# Estimates from a network trained on simulations for materials that may not exist (not first-principles results)

Calculations on Ga on Si's site in Zn2SiO4 (I-42d) with ML-hybrid DFT (HSE06) (remark: further charges may be stable) yield a transition level ε(+1/0) measured down from the CBM of 4.44 eV.

With ML-hybrid DFT (HSE06), we obtain for antimony substituting for germanium in PdGeO4 (C2/m) (remark: further charges may be stable) a transition level ε(+1/0) measured down from the CBM of 0.71 eV.

With ML-r²SCAN+rVV10 with HSE06 band edges, we obtain for indium substituting for cadmium in ZnCd7Te8 (F-43m) (remark: further charges may be stable) a transition level ε(+1/0) measured down from the CBM of 0.00 eV.

Calculations on the fluorine self-interstitial in BiF3 (R-3c) with ML-r²SCAN with HSE06 band edges (remark: further charges may be stable) yield a transition level ε(+1/0) measured down from the CBM of 4.96 eV.

With ML-hybrid DFT (HSE06), we obtain for fluorine substituting for tellurium in BaTe (Fm-3m) (remark: further charges may be stable) a transition level ε(+1/0) measured down from the CBM of 0.03 eV.

Calculations on a hydrogen interstitial in TiS2 (R-3m) with ML-hybrid DFT (HSE06) (remark: further charges may be stable) yield a transition level ε(+1/0) measured down from the CBM of 0.00 eV.

Calculations on chlorine substituting for oxygen in TaNaO3 (R-3) with ML-r²SCAN with HSE06 band edges (remark: further charges may be stable) yield a transition level ε(+1/0) measured down from the CBM of 1.44 eV.

Calculations on thulium substituting for barium in BaSeO3 (P2_1/m) with ML-r²SCAN with HSE06 band edges (remark: further charges may be stable; 4f levels left out) yield a transition level ε(+1/0) measured down from the CBM of 1.73 eV.

With ML-r²SCAN+rVV10 with HSE06 band edges, we obtain for La on Ba's site in BaB2Se4 (Cc) (remark: further charges may be stable) a transition level ε(+1/0) measured down from the CBM of 0.73 eV.

Calculations on fluorine substituting for sulfur in OsWS4 (Cmm2) with ML-hybrid DFT (HSE06) (remark: further charges may be stable) yield a transition level ε(+1/0) measured down from the CBM of 0.89 eV.

Calculations on P on Cr's site in ScCr2CuO4 (Pc) with ML-r²SCAN with HSE06 band edges (remark: further charges may be stable) yield a transition level ε(+1/0) measured down from the CBM of 1.20 eV.

With ML-r²SCAN with HSE06 band edges, we obtain for Se on Sr's site in B4SrSe7 (Pc) (remark: further charges may be stable) a transition level ε(+1/0) measured down from the CBM of 2.63 eV.

With ML-hybrid DFT (HSE06), we obtain for phosphorus substituting for oxygen in SrCaC2O6 (P2_1/m) (remark: further charges may be stable) a transition level ε(+1/0) measured down from the CBM of 4.13 eV.

With ML-hybrid DFT (HSE06), we obtain for phosphorus substituting for selenium in ScYSe3 (C2/m) (remark: further charges may be stable) a transition level ε(+1/0) measured down from the CBM of 1.21 eV.

With ML-r²SCAN with HSE06 band edges, we obtain for La on Sr's site in Sr2InNbO6 (P21/c) (remark: further charges may be stable) a transition level ε(+1/0) measured down from the CBM of 0.79 eV.

Calculations on the magnesium self-interstitial in Mg5Li6Na4H12Cl8 (P-1) with ML-hybrid DFT (HSE06) (remark: further charges may be stable) yield a transition level ε(+1/0) measured down from the CBM of 1.27 eV.

With ML-r²SCAN with HSE06 band edges, we obtain for iodine substituting for sulfur in Sr3B2S6 (C2/c) (remark: further charges may be stable) a transition level ε(+1/0) measured down from the CBM of 0.87 eV.

Calculations on fluorine substituting for sulfur in PtS2 (P-3m1) with ML-DD-RSH-CAM (remark: further charges may be stable) yield a transition level ε(+1/0) measured down from the CBM of 0.65 eV.

With ML-r²SCAN+rVV10 with HSE06 band edges, we obtain for a lithium interstitial in Sc2S3 (Fddd) (remark: further charges may be stable) a transition level ε(+1/0) measured down from the CBM of 0.01 eV.

With ML-r²SCAN with HSE06 band edges, we obtain for chlorine substituting for oxygen in Bi2BaO4 (Cmcm) (remark: further charges may be stable) a transition level ε(+1/0) measured down from the CBM of 0.00 eV.

Calculations on tin substituting for bismuth in BiLu3O6 (Ia-3) with ML-r²SCAN with HSE06 band edges (remark: further charges may be stable) yield a transition level ε(+1/0) measured down from the CBM of 1.76 eV.

With ML-r²SCAN with HSE06 band edges, we obtain for a hydrogen interstitial in PtS (P4_2/m) (remark: further charges may be stable) a transition level ε(+1/0) measured down from the CBM of 0.05 eV.

Calculations on tantalum substituting for hafnium in Ti3HfZn4O12 (I4mm) with ML-r²SCAN with HSE06 band edges (remark: further charges may be stable) yield a transition level ε(+1/0) measured down from the CBM of 0.57 eV.